All results below come from a machine-learned surrogate that estimates what the named method would give; none is a calculation or measurement. Some random noise has been added.

Within estimated r2SCAN+rVV10, the work of separation for an overlayer of Mo(110) on polar orthorhombic hafnia-type HfO2(100) with Mn at an areal density of 9.9 nm^-2 at the buried interface (remark: this method failed a lab check: a work of adhesion's change between two substrates) comes to about 2.3 J/m2.
Estimated HSE06 predicts the incremental interstitial binding energy for Nb at an interstitial site trapped by a cluster of four Se substituted next to a vacancy in Si (remark: all defects neutral) to be 0.2 eV.
Q: What is the estimated r2SCAN best-site segregation energy for the Cr interstitial at the Si(111) face beneath a layer of Yb (fcc) (remark: an idealized interface)? A: -0.8 eV.
Next is Al on a host lattice site in the interfacial region of YZn/Si(001) (remark: an idealized interface), where estimated r2SCAN puts the interface segregation energy at -1.06 eV.
Applied to zinc-blende AlAs containing an extra Ni atom between lattice sites and Cd occupying one Al site as nearest neighbours, estimated HSE06 gives the pair binding strength (energy by which the neutral pair lies below its separate neutral constituents) as 1.9 eV.
Within estimated r2SCAN, the work of separation after relaxation for the Ir(111)/Al-ended Ti3AlC2(0001) (312 MAX structure) stack with an amount of Al equivalent to 0.78 ML between the layers (remark: not checked against measurements) comes to 2.25 J/m2.
In the case of the CuAu(101)/tetragonal zirconia-type ZrO2(001) interface after the addition of F at an areal density of 10.1 nm^-2 (remark: this method failed a lab check: a work of adhesion's change between two substrates), the relaxed film-substrate work of separation from estimated r2SCAN+rVV10 is about 1.49 J/m².
The predicted capture energy (drop in energy on adding one neutral interstitial to the neutral cluster) for interstitial Nb held at a dopant-vacancy complex of composition Sb2V in germanium, using estimated HSE06, is 2.49 eV.
For the Rh2Ge/SiGe(001) heterointerface hosting Sn on a host lattice site (remark: an idealized interface), the segregation energy (best interface site versus semiconductor bulk, negative values favour pile-up) at the estimated r2SCAN level of theory is about -0.6 eV.
As for the Zn interstitial at the interface between ScSn2 and Si(110) (remark: an idealized interface), the interfacial dopant segregation energy with estimated r2SCAN comes out at about -2.37 eV.
Applied to Au(111) in contact with PdCoO2(01-12) (delafossite structure) across an interface containing 1.0e15 atoms/cm² of Mg (remark: this method has passed no lab check, and failed one on pairs that react), estimated r2SCAN+rVV10 gives the relaxed separation work (lower of the values for leaving the impurity on the film or on the substrate) as 3.17 J/m².
Going by estimated HSE06, the neutral-pair binding energy for one Cl atom in place of a host O atom and one Pt atom in an interstitial position on neighbouring sites in orthorhombic Si2N2O should be 1.37 eV.
With estimated r2SCAN, the bulk-to-interface transfer energy (dopant energy at the best interface site minus that in the semiconductor) for a single O interstitial at the Si(110) face beneath a layer of CoSi2 (fluorite type) (remark: an idealized interface) is 0.1 eV.
With estimated r2SCAN+rVV10, the relaxed work of adhesion for Ni(001) bonded to Ga2O3(010) (β-gallia structure) with 6.5e14 N atoms per square centimetre in between (remark: this method failed a lab check: a work of adhesion's change between two substrates) is 1.16 J/m2.
